Within ML-r2SCAN meta-GGA, amorphous Y52Fe48 oxide (remark: a learned potential made the glass) is found to have a static relative permittivity ε_r of 18. Within ML-r2SCAN meta-GGA, silicon barium oxynitride glass (Si0.68Ba0.32O0.805N0.583) (remark: a learned potential made the glass) is found to have a static relative permittivity ε_r of 10. Within ML-r2SCAN meta-GGA, amorphous Co74Ti26 oxide (remark: a learned potential made the glass) is found to have a static relative permittivity ε_r of 18. Within ML-r2SCAN meta-GGA, Sn0.64Si0.19In0.11Ta0.06O1.98 glass (remark: a learned potential made the glass) is found to have a static relative permittivity ε_r of 13.